Within ML-r2SCAN and r2SCAN+rVV10, triclinic CuV$_{2}$O$_{2}$F$_{8}$ (P$\bar{1}$) is found to have an ε$_{∞}$ of 2.9.
Within ML-r2SCAN+rVV10, tetragonal BiOsSb (I4/m) is found to have a shear modulus G of 49 GPa.